ML-r²SCAN+rVV10 predicts that neutral V(Sb) in BiSbTe3 (R3m) (antimony chemical potential at its upper limit) has a formation energy of 1.11 eV. ML-r²SCAN+rVV10 with HSE06 band edges predicts that Pnma CaMnO3(010) on P-4m2 Si3Ge(110) [diamond structure (100)], fit 2 has a valence-band edge of CaMnO3 above that of Si3Ge of -1.78 eV. ML-r²SCAN+rVV10 gives Rb2HgSeS (P21/m) a CBM effective mass of 0.31 m_0. ML-r²SCAN+rVV10 predicts that Ca35Zn5Te16P16 (P2/m) has a CBM effective mass of 0.57 m_0. ML-r²SCAN+U gives La4Ga2Fe2Cu2O15 (P-1) (remark: without LO-TO splitting) a top zone-centre optical mode of 647 1/cm. ML-HSE06 + spin-orbit coupling gives the junction between InAsP (P content 56.25%) and In0.5Al0.5As0.6875Sb0.3125 grown on InP(001) (remark: this method failed a lab check) a conduction-band edge of In0.5Al0.5As0.6875Sb0.3125 above that of InAs0.4375P0.5625 of 0.55 eV. ML-PBEsol gives ScTa6Ge (Cmcm) a shear modulus G of 59 GPa. ML-r2SCAN gives the (1 1 0) La2PrGa2Rh4 surface (Fd-3m) a work function Φ of 3.09 eV. ML-r2SCAN predicts that the (0001) surface of La4CuAuAs2F2 (P63/mmc) has a work function Φ of 1.91 eV. ML-r²SCAN+rVV10 gives the (2-1-12) TlCaLaCl6 surface (P-31c) a surface energy σ of 0.24 J/m^2. ML-r²SCAN+rVV10 with HSE06 band edges gives c-BN(110) contacted by CuAl2(101) (remark: this method failed a lab check) an electron barrier height of 2.73 eV. ML-r²SCAN+rVV10 predicts that tetragonal PbTiO3(100) covered by Hf2Ge(112) (remark: this method failed a lab check) has a work of separation (WoS) of 2.72 J/m^2. ML-r²SCAN with HSE06 band edges gives interstitial H in Cu2InAlS4 (I-4) (in the growth that favours it most) (remark: further charges may be stable) a defect formation energy at mid-gap of 1.75 eV. ML-r2SCAN gives Li10Ca3Nb2P3O18 (C2/m) an estimated bandgap energy of 0.64 eV. ML-r²SCAN0 predicts that Cs2RbF3 (I4/mmm) has a static εr of 7.7. ML-r2SCAN predicts that Y10Mg23Sc2Ir4Ru (Fm-3m) has an estimated bandgap energy of 0.00 eV.